Calculated results with some random noise added

{"formula": "hafnon, HfSiO4", "case": "1NN complex of Si occupying one Hf site with Si substituting for Hf", "xc": "approximate HSE06", "energy gain upon Si_Hf(-1) + Si_Hf(-1) → Si_Hf–Si_Hf(-2) [eV]": 3.52}
{"formula": "Hf0.5Zr0.5O2 in hafnia's polar orthorhombic form, with Hf and Zr in alternate (001) planes", "case": "complex of Sr substituting for Hf and W in place of one Hf atom", "xc": "approximate HSE06", "remark": "some electrons of Sr_Hf–W_Hf(-5) may be the host's own; Sr_Hf–W_Hf(-5) may not be converged; some electrons of W_Hf(-3) may be the host's own", "binding energy of the -5 complex [eV]": -0.47}